* SiO2–Ta2O5–Sc2O3 glass (74.2 mol% SiO2, 19.5 mol% Ta2O5, 6.3 mol% Sc2O3): ML-r²SCAN (remark: a learned potential made the glass) formation energy -2.99 eV/atom
* amorphous Sc86Al14 oxide: ML-r²SCAN (remark: a learned potential made the glass) formation energy -3.43 eV/atom
* amorphous Sb13Si5Te63Se19: ML-r2SCAN+D3 (remark: a learned potential made the glass) formation energy 0.00 eV/atom
* amorphous Ge31As18Te23Se28: ML-r2SCAN+D3 (remark: a learned potential made the glass) formation energy -0.01 eV/atom
* SiO2–Ta2O5–La2O3 glass (78.8 mol% SiO2, 10.3 mol% Ta2O5, 10.9 mol% La2O3): ML-r²SCAN (remark: a learned potential made the glass) formation energy -3.06 eV/atom
* Ge51Sb4Te35Se10 glass (at.%): ML-r2SCAN+D3 (remark: a learned potential made the glass) formation energy 0.03 eV/atom
* Sb44Te56 glass (at.%): ML-r2SCAN+D3 (remark: a learned potential made the glass) formation energy 0.01 eV/atom
* Ta2O5–SiO2–MgO glass (57.5 mol% Ta2O5, 29.9 mol% SiO2, 12.6 mol% MgO): ML-r²SCAN (remark: a learned potential made the glass) formation energy -2.92 eV/atom
* amorphous Ge13Si15Se72: ML-r2SCAN+D3 (remark: a learned potential made the glass) formation energy -0.24 eV/atom
* Sc2O3–La2O3–SiO2–Ta2O5 glass (33.9 mol% Sc2O3, 28.8 mol% La2O3, 30.5 mol% SiO2, 6.8 mol% Ta2O5): ML-r²SCAN (remark: a learned potential made the glass) formation energy -3.47 eV/atom
* Ga10Ge26As12Te52 glass (at.%): ML-r2SCAN+D3 (remark: a learned potential made the glass) formation energy -0.01 eV/atom
* Ta0.56Si0.44O1.44N0.56 glass: ML-r²SCAN (remark: a learned potential made the glass) formation energy -2.30 eV/atom
* La2O3–Al2O3–SiO2–Ta2O5 glass (44 mol% La2O3, 21.6 mol% Al2O3, 27.6 mol% SiO2, 6.9 mol% Ta2O5): ML-r²SCAN (remark: a learned potential made the glass) formation energy -3.43 eV/atom
* amorphous Si41Sr39Sc20 oxynitride with 22% N: ML-r²SCAN (remark: a learned potential made the glass) formation energy -2.82 eV/atom
* Al0.82Y0.13Ti0.05O0.95N0.39 glass: ML-r²SCAN (remark: a learned potential made the glass) formation energy -2.61 eV/atom
* Sc0.32Si0.31Al0.2La0.17O1.1N0.37 glass: ML-r²SCAN (remark: a learned potential made the glass) formation energy -2.85 eV/atom